CuInSiS4 (I-4) / ML-r²SCAN+rVV10 and r²SCAN / largest longitudinal piezoelectric voltage constant: 62 mV m/N
BaW2TeO9 (P21) / ML-DFT-r2SCAN / largest longitudinal piezoelectric voltage constant: 72 mV m/N